# Learned estimates of DFT results for possibly hypothetical materials (not first-principles results)

ML-r2SCAN+rVV10 with HSE06 band edges run on tetragonal AlInAs₂(112) [zincblende (110)] on top of cubic Lu₂O₃(100) finished: valence band offset E_v(AlInAs₂) − E_v(Lu₂O₃) = 2.5 eV
ML-r2SCAN run on Y(TeO₄)F (C2/m, #12), fluorine–oxygen anti-site defect pair, charge: 0 finished: formation energy of a close antisite pair = 2.3 eV
ML-r2SCAN run on Ra₂O(OH)₂ (R-3m, #166) finished: elastic shear modulus = 16 GPa
ML-r2SCAN run on SrMgIn2O5 (P21), (110) surface, from the bulk band edges finished: ionization energy = 5.5 eV
ML-r2SCAN with HSE06's shift run on melt-quenched amorphous Te₀.₆₄Si₀.₁₉Al₀.₁₇ (remark: a learned potential made the glass; this method failed a lab check) finished: estimated optical band gap E_g from the Tauc plot = 1.1 eV
ML-r2SCAN, quasi-harmonic to first order run on Fe₂Mo (I4/mcm, #140) finished: α_V/3 at 300 K (r2SCAN) = 9 ×10⁻⁶ K⁻¹
ML-r2SCAN+D3 run on melt-quenched amorphous Te₀.₅₆Ge₀.₂₈Sb₀.₁₆ (remark: a learned potential made the glass) finished: E_form = 0.0 eV/atom
ML-r2SCAN run on CsNdNb2Bi2O10 (P-1) finished: electron band mass = 1.8 m₀